Predictions of a model fitted to DFT for materials that may not exist (not calculations):

With ML-r2SCAN+rVV10, we obtain for C$_{15}$H$_{15}$N$_5$O$_2$ (P-1, triclinic) a mean electron mass of 7.4 m_e.
With ML-r²SCAN, we obtain for Ag$_5$VSe$_4$Cl$_2$ (Amm2, orthorhombic) a mean electron mass of 0.98 m_e.